All values below are estimates from a machine-learned model of what the named method would give, not calculations or measurements. Some random noise has been added.

As for an extra Sc atom between lattice sites located at the Si(111)/TaB2 (AlB2 type) boundary (remark: an idealized interface), the segregation energy with estimated r2SCAN comes out at -2.4 eV.
The estimated r2SCAN result for the solute segregation energy (energy with the dopant at its preferred interface site less that with it in the semiconductor) of a substitutional Si atom in the interfacial region of Nb5Si3/Ge(111) (remark: an idealized interface) is -0.22 eV.
The estimated r2SCAN value of the bulk-to-interface transfer energy (dopant energy at the best interface site minus that in the semiconductor) for one Al atom in place of a host Ge atom at the interface of Ge(001) with an overlayer of Ca5Ge3 (remark: an idealized interface) is -0.7 eV.
The table lists the estimated r2SCAN best-site segregation energy (interface minus semiconductor interior) for the Sc_i defect where Gd5Si3 meets Si(111) (remark: an idealized interface) as -2.44 eV.
Here the segregation energy for N at a site normally held by Si sitting between the V2Ga5 film and the SiGe(001) surface (remark: an idealized interface) is given by estimated r2SCAN as -1.94 eV.
The interfacial dopant segregation energy obtained with estimated r2SCAN for the Zn_i defect located at the Ge(001)/amorphous TiZrO4 boundary (remark: an idealized interface; a learned potential made the glass) is -2.4 eV.
The estimated r2SCAN number for the dopant segregation energy (positive if the dopant prefers the semiconductor interior to every interface site) of the Mg_Si substitutional defect located at the SiGe(110)/Pd boundary (remark: an idealized interface) is about -2.9 eV.
According to estimated r2SCAN, the best-site segregation energy (interface minus semiconductor interior) for one Be atom in place of a host Si atom placed at the Pd-on-Si(111) interface (remark: an idealized interface) equals -1.9 eV.
The interface segregation energy (lowest-energy interface site minus semiconductor bulk site) that estimated r2SCAN assigns to substitutional Mg at the buried interface of Pd-covered Si(111) (remark: an idealized interface) is -3.6 eV.
For a single Co interstitial located at the Si(001)/Hf4CuSi4 boundary (remark: an idealized interface), estimated r2SCAN gives the interfacial segregation energy (energy at the preferred interface site, taking the semiconductor interior as zero) as -2.7 eV.
As for the HfGe2 (C49)/Si(001) interface with a single Co interstitial (remark: an idealized interface), the interfacial dopant segregation energy with estimated r2SCAN comes out at -2.2 eV.
If you need the bulk-to-interface segregation energy for the N-on-Ge substitution at the buried interface of GdSi2-covered Ge(111) (remark: an idealized interface), estimated r2SCAN gives -3.52 eV.
The dopant segregation energy (best interface site relative to the semiconductor interior, negative if the interface is preferred) for the Zr_i defect at the buried interface of Hf2Cu-covered Si(110) (remark: an idealized interface), according to estimated r2SCAN, is -2.04 eV.
As for interstitial vanadium at the Si(110) face beneath a layer of Cd (remark: an idealized interface), the interfacial segregation energy (energy at the preferred interface site, taking the semiconductor interior as zero) with estimated r2SCAN comes out at -1.5 eV.
The value we adopt for the estimated r2SCAN dopant segregation energy (positive if the dopant prefers the semiconductor interior to every interface site) of the Sr (fcc)/Si(001) heterointerface hosting an interstitial C atom (remark: an idealized interface) is -2.82 eV.
